Machine-learning estimates for real and hypothetical materials (not calculations):

tetragonal Ir6Ga8Zn2Y3Ca3 in P4/nmm, No. 129 by ML-DFT (r2SCAN) -> unscreened plasma frequency 3.33 eV
HfRuAs2 in P63mc by ML-DFT (r2SCAN) -> unscreened plasma frequency 3.05 eV
Dy2Mg3AlAg2 in P63/mmc by ML-DFT (r2SCAN) -> unscreened plasma frequency 3.27 eV
monoclinic Sr16Zn7GeAu8 in P21/m, No. 11 by ML-DFT (r2SCAN) -> unscreened plasma frequency 1.86 eV
trigonal GaBaSi in P3m1, No. 156 by ML-DFT (r2SCAN) -> unscreened plasma frequency 3.71 eV
AuSn5Ge in I4/mcm by ML-DFT (r2SCAN) -> unscreened plasma frequency 5.33 eV
orthorhombic Pb4Fe16GaZn3 in Cmm2, No. 35 by ML-DFT (r2SCAN) -> unscreened plasma frequency 3.60 eV
rhombohedral Al13Sc26Eu3 in R3m, No. 160 by ML-DFT (r2SCAN) -> unscreened plasma frequency 1.16 eV
rhombohedral MoCu2Ca in R-3m, No. 166 by ML-DFT (r2SCAN) -> unscreened plasma frequency 3.76 eV
hexagonal Co13Tb3B2 in P6/mmm, No. 191 by ML-DFT (r2SCAN) -> unscreened plasma frequency 2.87 eV
cubic Pd3AgO4 in Pm-3n, No. 223 by ML-DFT (r2SCAN) -> unscreened plasma frequency 2.43 eV
ZrMnCoP2 in I-4m2 by ML-DFT (r2SCAN) -> unscreened plasma frequency 3.86 eV
Nb3WMn4 in Pmmm by ML-DFT (r2SCAN) -> unscreened plasma frequency 4.95 eV
LaSrPd4 in P4/mmm by ML-DFT (r2SCAN) -> unscreened plasma frequency 3.73 eV
monoclinic Ca3Sr4Ba2 in C2/m, No. 12 by ML-DFT (r2SCAN) -> unscreened plasma frequency 1.69 eV
rhombohedral Au2W3 in R-3m, No. 166 by ML-r2SCAN+rVV10, from the Fermi surface -> average Drude plasma frequency 5.42 eV
Ca17Y2Sn3Ru8Pt6 in P3m1 by ML-DFT (r2SCAN) -> unscreened plasma frequency 1.82 eV
Y2Au4InGe3 in P-4m2 by ML-DFT (r2SCAN) -> unscreened plasma frequency 4.32 eV
As2ZrPd4Si4 in Immm by ML-DFT (r2SCAN) -> unscreened plasma frequency 3.28 eV
orthorhombic W8NiFe7Al16 in Pmmm, No. 47 by ML-DFT (r2SCAN) -> unscreened plasma frequency 2.37 eV
tetragonal Mn2NbZr in P4/mmm, No. 123 by ML-DFT (r2SCAN) -> unscreened plasma frequency 4.92 eV
CsY2Ru6Ge4As2 in P-3m1 by ML-DFT (r2SCAN) -> unscreened plasma frequency 3.17 eV
tetragonal ZnRh6Sr in P4/mmm, No. 123 by ML-DFT (r2SCAN) -> unscreened plasma frequency 4.08 eV
orthorhombic ScPTe in Pnma, No. 62 by ML-DFT (r2SCAN) -> unscreened plasma frequency 0.71 eV
Tm3GeC in Cmcm by ML-DFT (r2SCAN) -> unscreened plasma frequency 2.68 eV
NiRuIn2 in P4/mmm by ML-DFT (r2SCAN) -> unscreened plasma frequency 4.45 eV
NaCrO(AsO4) in C2/c by ML-DFT (r2SCAN) -> unscreened plasma frequency 1.05 eV
hexagonal GaY4Si2Ge in P63/mmc, No. 194 by ML-DFT (r2SCAN) -> unscreened plasma frequency 3.23 eV
rhombohedral AgMnPt2 in R3m, No. 160 by ML-DFT (r2SCAN) -> unscreened plasma frequency 5.47 eV
rhombohedral Hf2ScSiSn2C2 in R-3m, No. 166 by ML-r2SCAN+rVV10, from the Fermi surface -> average Drude plasma frequency 4.85 eV
tetragonal Rh5NbMg4 in P4/m, No. 83 by ML-DFT (r2SCAN) -> unscreened plasma frequency 4.11 eV
orthorhombic RhCoLa2 in Amm2, No. 38 by ML-DFT (r2SCAN) -> unscreened plasma frequency 2.08 eV